Neural-network predictions.

With ML-r2SCAN shifted to the HSE06 gap, we obtain for potassium niobium gallium oxide (KNbGa<sub>2</sub>O<sub>6</sub>) (Pmn2<sub>1</sub>, No. 31) a Δn(589 nm) of 0.049.
Calculations on MoAl<sub>5</sub>/diamond (001) with ML-r2SCAN with HSE06 band edges (remark: this method failed a lab check) yield a hole barrier height of 0.98 eV.